Ga4 Ir1 Ra1(011) surface (Pmma) by ML-r²SCAN → work function 3.01 eV